# Machine-learning estimates for real and hypothetical materials (not first-principles results)

compound; space group; system; functional; remark; result
ThCu4Sn; Pm-3m; -; ML-DFT (r2SCAN); -; G-modulus 48.1 GPa
Cd3Te2S; P31m; (10-10) surface plane; ML-r²SCAN+rVV10; -; ionization potential 5.67 eV
Cu6TaNbSe8; F-43m; Cl incorporated on the Se sublattice, in the growth environment that most promotes this defect; ML-r²SCAN with HSE06 band edges; further charges may be stable; defect formation energy E^f for a mid-gap Fermi level 1.27 eV
CuGeAsSe; R3m; -; ML-DFT (r2SCAN); -; average linear thermal expansivity at room temperature 8.8 10⁻⁶/K